compound; space group; functional; predicted bandgap energy [eV]
tetragonal Zr2Nb2Fe33Ge8B6; P-4m2; ML-r²SCAN; 0.00
orthorhombic Y2Ni2In; Immm; ML-r²SCAN; 0.00
LaBi2FeO6; R3; ML-r²SCAN+U; 2.66
tetragonal CeRbSb2; P4/nmm; ML-r²SCAN+rVV10; 0.00
Ca7SiHgP4O20; Pnma; ML-r²SCAN+U; 2.95
SrPdAgP2; I-4m2; ML-r²SCAN; 0.00
monoclinic BaTi3NS4; C2/m; ML-r²SCAN; 0.00
hexagonal Sc6CuTe2; P-62m; ML-r²SCAN; 0.00
monoclinic Y3In3Sb2O14; C2/m; ML-r²SCAN; 2.76
monoclinic TiPt3Pd; C2/c; ML-r²SCAN; 0.00
CsF3; Pnma; ML-r²SCAN+rVV10; 2.74
rhombohedral ThMo6Se3Te5; R3; ML-r²SCAN+rVV10; 0.77
orthorhombic ZnPdSTe; Pmmm; ML-r²SCAN+rVV10; 0.00
orthorhombic GeSi2; Cmcm; ML-LAK; 0.76
tetragonal Cr3IrPt2; P4/mmm; ML-r²SCAN; 0.00
monoclinic SrFeO2F; C2/m; ML-r²SCAN+U; 2.65